In place of calculations or measurements, all entries below give a machine-learned model's estimate of what the named method would yield. Some random noise has been added.

The ML-HSE value of the binding energy of the complex (neutral pair from neutral constituents, positive if bound) for vanadium on Al's site next to interstitial Na in α-Al2O3 (R-3c) is 1.7 eV.
For the pair binding energy (neutral defects, energy cost of separating the pair) for a Fe dopant on a Zn site neighboring a Cd dopant on a Zn site in cubic zinc sulphide, the ML-HSE value is 1.3 eV.
Q: What is the ML-HSE binding energy E_b (energy cost of separating the pair) for neutral pair from neutral constituents for the Se-Br pair (Se(O)–Br(O)) in magnesium monoxide? A: 0.3 eV.
For the Cu (001)/Al2O3 (11-20) (corundum type) interface after the addition of 5.6 atoms of hydrogen per square nanometre (remark: this method failed a lab check: a work of adhesion's change between two substrates), we find the ML-r2SCAN+rVV10 work of separation after relaxation to be 1.27 J m⁻².
Evaluating the binding energy (positive if they attract) (between neutral defects) for a strontium–carbon defect pair (SrB–CN) in zincblende boron nitride with ML-HSE gives 0.8 eV.
The value we adopt for the ML-r²SCAN bulk-to-interface segregation energy of arsenic substituting for Si at the interface of amorphous SiO2 on Si (100) (remark: an idealized interface; a learned potential made the glass) is about -0.5 eV.
Entry for nitrogen at a site normally held by Ge at the buried interface of NiSi-covered Ge (100) (remark: an idealized interface): ML-r²SCAN interfacial dopant segregation energy = -2.1 eV.
In ML-r²SCAN, the impurity-modified work of separation associated with Co (0001) on B-type pentoxide-structured Ta2O5 (100) with 2.5e14 sulfur atoms per square centimetre trapped beneath the film (remark: not checked against measurements) is 0.1 J m⁻².
Applied to Re on Si's site next to interstitial Li in Si2N2O (Cmc21), ML-HSE gives the binding energy (neutral defects, positive means attraction) as 4.78 eV.
